Estimates, from a fitted model

Columns: ML-estimated phonon thermal conductivity [W/(m K)]; ML-estimated atomic volume [Å³]; ML-estimated total thermal conductivity [W/(m K)]; ML-estimated polycrystalline bulk modulus [gigapascals]
Eu0.047Sr0.893Fe4Sb12.08 is 1.67, 22.8, 1.81, 90
AgCu2SbSe4 is 0.90, 23.9, 1.15, 58
TiTeS is 3.72, 23.0, 4.23, 34
SnHg3Se4 is 0.382, 27.5, 0.55, 35
SnBi3SbS7 is 0.80, 24.8, 0.67, 38
Mn5Si0.31P0.69B2 (I4/mcm) is 12.8, 10.09, 10.0, 170
GeBi3SbO7 (P-3m1) is 0.87, 15.55, 1.07, 67
NbCo0.91Ir0.09Sb is 4.05, 17.33, 6.2, 160
Co0.14Ni1.86P is 3.42, 11.34, 12.8, 190
Cu3GeP7 is 6.0, 17.32, 4.22, 90
Tl2Si(AsSe3)2 (P-3) is 0.51, 27.3, 0.471, 22
ZrBiRh is 9.5, 21.3, 9.2, 130
CuIn0.23Al0.77Te2 is 4.09, 27.6, 2.83, 50
Cu0.4Ag0.6InB2 is 5.2, 13.09, 32.0, 110
ZnCu2Te2 is 1.78, 22.2, 1.78, 54
KRbSe is 1.47, 38.5, 1.52, 17